# Values estimated by a neural network (not calculations)

According to ML-HSE06, rhombohedral K₂ZrTe₃O₁₂ [No. 166] has an estimated band gap of 3.7 eV.

At the ML-HSE06 level, rhombohedral rubidium titanium iridium oxide Rb₂TiIr₃O₁₂ [No. 166] shows an estimated band gap of 0.0 eV.